According to ML-r2SCAN+rVV10, amorphous Sn42As32Ga26 oxide (remark: a learned potential made the glass) has an energy of formation of -1.75 eV/atom.